Values estimated by a neural network for materials that may not exist (not first-principles results):

Task: estimate the ML-r²SCAN+rVV10 with HSE06 band edges result for a film of Ni (111) on BaF2 (111).
Answer: n-type barrier height 3.4 eV

Task: estimate the ML-r²SCAN+rVV10 with HSE06 band edges result for a film of Pb (001) on WO3 (001).
Answer: n-type barrier height 0.3 eV

Task: estimate the ML-r²SCAN+rVV10 with HSE06 band edges result for a film of Ni (111) on Ta2O5 (110).
Answer: n-type barrier height 1.9 eV

Q: What does ML-r²SCAN+rVV10 with HSE06 band edges give for a film of Ir (001) on HfGeO4 (001)?
A: The n-type barrier height is 2.5 eV.